Surrogate-model predictions

With estimated r2SCAN+rVV10, we obtain for a hexagonal LiPd(0001)/rhombohedral RbYS2(0001) junction (remark: this method failed a lab check: work of separation) an interface separation energy of 0.4 J/m2. Calculations on a half-Heusler YNiSb(110)/monoclinic ZrS3(001) junction with estimated r2SCAN+rVV10 yield an interface separation energy of 1.2 J/m2. With estimated r2SCAN+rVV10, we obtain for an orthorhombic YGe(111)/anti-Ruddlesden-Popper Na4OI2(001) junction (remark: this method failed a lab check: work of separation) an interface separation energy of 0.4 J/m2. With estimated r2SCAN+rVV10, we obtain for an orthorhombic LaRh(010)/hexagonal YCu5(10-10) junction an interface separation energy of 2 J/m2. With estimated r2SCAN+rVV10, we obtain for a hexagonal Ti2AlC(0001)/B2 TbZn(100) junction an interface separation energy of 3.4 J/m2. With estimated r2SCAN+rVV10, we obtain for P63/mmc Ta4AlC3(0001) on I-42d CuInSe2(110) (remark: this method failed a lab check: work of separation) an interface separation energy of 2.5 J/m2. Calculations on an orthorhombic Ta5B6(010)/orthorhombic Te2SO7(010) junction with estimated r2SCAN+rVV10 (remark: this method failed a lab check: work of separation) yield an interface separation energy of 0.9 J/m2. With estimated r2SCAN+rVV10, we obtain for Pt(001) on C-terminated Ti3AlC(001) (remark: this method has passed no lab check, and failed one on pairs that react) a work of interfacial separation per unit area of 4.8 J/m2. Calculations on P-6m2 WN(0001) on R-3c AlF3(01-12) with estimated r2SCAN+rVV10 (remark: this method failed a lab check: work of separation) yield an interface separation energy of 0.6 J/m2. With estimated r2SCAN+rVV10, we obtain for Co(0001) on Ta-terminated tungsten carbide-type TaN(0001) (remark: this method has passed no lab check, and failed one on pairs that react) a work of interfacial separation per unit area of 5.9 J/m2. With estimated r2SCAN+rVV10, we obtain for an orthorhombic CoGe2(110)/tetragonal TiAlN2(001) [rock salt (100)] junction an interface separation energy of 2.8 J/m2. With estimated r2SCAN+rVV10, we obtain for a hexagonal ScTe(10-13)/tetragonal FePt(100) junction an interface separation energy of 3.2 J/m2. With estimated r2SCAN+rVV10, we obtain for I4/mcm Ta2B(101) on Im-3m Fe(110) an interface separation energy of 4.6 J/m2. With estimated r2SCAN+rVV10, we obtain for I-42m Cu2CdSnS4(001) on R-3m MgAl2Se4(0001) an interface separation energy of 0.2 J/m2. Calculations on Al(111) on tetragonal zirconia-type ZrO2(101) with estimated r2SCAN+rVV10 (remark: this method failed a lab check: a work of adhesion's change between two substrates) yield a work of interfacial separation per unit area of 1 J/m2. With estimated r2SCAN+rVV10, we obtain for a tetragonal NbRu(110)/tetragonal ZnSiAs2(110) junction (remark: this method failed a lab check: work of separation) an interface separation energy of 2.8 J/m2. With estimated r2SCAN+rVV10, we obtain for a tetragonal Sr3Ti2O7(001)/tetragonal Cu2ZnGeSe4(001) junction an interface separation energy of 0.8 J/m2. With estimated r2SCAN+rVV10, we obtain for a cubic CoSi2(111)/hexagonal TiSe(10-10) junction an interface separation energy of 1.4 J/m2. With estimated r2SCAN+rVV10, we obtain for Ga(010) on Ta2O5(111) (remark: this method failed a lab check: a work of adhesion's change between two substrates) a work of interfacial separation per unit area of 0.9 J/m2. With estimated r2SCAN+rVV10, we obtain for a face-centered cubic Pd(111)/rutile-type IrO2(100) junction an interface separation energy of 2.3 J/m2. With estimated r2SCAN+rVV10, we obtain for F-43m InSb(100) on Pnnm OsSb2(101) an interface separation energy of 1.5 J/m2. Calculations on a cubic YB12(111)/orthorhombic YAlO3(110) junction with estimated r2SCAN+rVV10 (remark: this method failed a lab check: work of separation) yield an interface separation energy of 1.5 J/m2. Calculations on I4/m Nb5Se4(100) on I41md NbP(101) with estimated r2SCAN+rVV10 yield an interface separation energy of 1.9 J/m2. Calculations on P63/mmc Ti(0001) on Im-3m Nb(110) with estimated r2SCAN+rVV10 yield an interface separation energy of 4.4 J/m2. Calculations on an orthorhombic InS(101)/orthorhombic OsAs2(010) junction with estimated r2SCAN+rVV10 yield an interface separation energy of 1 J/m2. With estimated r2SCAN+rVV10, we obtain for a bct Pa(110)/trigonal CaZn2As2(0001) junction (remark: this method failed a lab check: work of separation) an interface separation energy of 2.3 J/m2. With estimated r2SCAN+rVV10, we obtain for a cubic Rb2S(110)/cubic La2Hf2O7(110) junction an interface separation energy of 0.6 J/m2. Calculations on a fcc Cu(110)/rhombohedral AgScO2(0001) junction with estimated r2SCAN+rVV10 (remark: this method failed a lab check: work of separation) yield an interface separation energy of 2.3 J/m2. Calculations on a face-centered cubic Au(111)/cubic FeNi3(100) junction with estimated r2SCAN+rVV10 yield an interface separation energy of 3.5 J/m2. Calculations on a rhombohedral MoS2(0001)/rhombohedral In6WO12(0001) junction with estimated r2SCAN+rVV10 yield an interface separation energy of 0.4 J/m2. With estimated r2SCAN+rVV10, we obtain for P63/mmc Ti(0001) on P42/mnm NiF2(110) (remark: this method failed a lab check: work of separation) an interface separation energy of 1.7 J/m2. Calculations on an orthorhombic ZrTe5(010)/anti-ThCr2Si2-type Gd2BiO2(101) junction with estimated r2SCAN+rVV10 yield an interface separation energy of 1 J/m2.